Estimates, from a fitted model

Columns: ML-estimated band gap [eV]; ML-estimated heat conductivity [W/(m K)]; ML-estimated formation enthalpy [eV/at.]; ML-estimated Young's modulus [GPa]; ML-estimated bulk modulus K [GPa]
Ba2Fe(PO4)2·2H2O (P-1) is 3.5 1.57 -2.3 67 54
Rb$_2$Si$_2$Hg$_3$S$_8$ is 2.9 0.52 -0.8 32.4 24
Al$_3$SbP$_2$ is 1.9 18.4 -0.59 104 78
K$_{0.68}$Ag$_{2.32}$Zn$_2$SbO$_6$ is 2.3 1.64 -1.3 88 100
cubic Si$_{0.3}$Ge$_{0.7}$Ru (P2$_1$3, no. 198) is 0.19 5.5 -0.44 229 190
Ho$_{0.94}$Nd$_{0.06}$VO$_4$ is 3.7 7.3 -3.2 139 130
tetragonal Bi$_2$Te$_{0.75}$S$_{0.25}$Se$_2$ (I4$_1$md, no. 109) is 0.34 0.60 -0.27 48.4 41
KGaMo$_2$O$_8$ is 4.0 2.71 -2.1 50.0 31
Gd$_{0.17}$Sc$_{1.83}$Se$_3$ is 1.3 1.66 -1.9 81 61
Ce5O10S1.4W0.6Cl3 is 2.6 1.83 -3.1 98 90
SmCuS$_{1.5}$Se$_{0.5}$ is 2.0 1.08 -1.6 93 77
Ta$_{0.03}$Br$_{0.97}$ is 1.7 0.82 -0.28 11.0 8
WS$_{1.8}$O$_{0.2}$ is 2.0 42.7 -0.9 108 62
Ag$_{0.78}$Cu$_{0.22}$In$_5$S$_8$ is 1.6 2.49 -0.68 59 66
CrGeS3 is 1.4 3.58 -0.69 62 40
ordered Zn$_{0.5}$Cd$_{0.5}$O is 2.7 10.3 -1.5 100 130